Estimates, from a fitted model

Columns: ML-estimated refractive index; ML-estimated thermal conductivity [W/(m K)]; ML-estimated Debye temperature [kelvins]
ZnH4I2O2 | 1.8 1.24 160
Cs2Zn2Cr3O12 | 1.9 1.50 250
HNO3 (space group R-3c) | 1.6 2.15 280
Sr2MgP2(H2S5)2 | 2.1 1.10 290
Ca2CBr2O3 | 1.7 1.77 250
Ca5Ge4H2O14 | 1.7 2.80 430
Sr2MnCr0.05Ga0.95O5 | 2.0 3.19 430
MnAsCl8O (space group Pnma) | 1.9 0.97 170
Na3C2FeClO6 | 1.6 1.70 390
KInAs2BHO9 | 1.7 2.31 380
Nb6Co4O19 | 2.3 2.41 490
Sm2Be2SnO7 | 1.9 3.28 510
KCoSi2O6 | 1.7 4.09 530
Ag2CdSnTe4 | 2.7 1.03 160
KHgCl3(H2O)2 | 1.6 0.66 170
Sr2ZnAl10Se18 | 2.3 0.94 250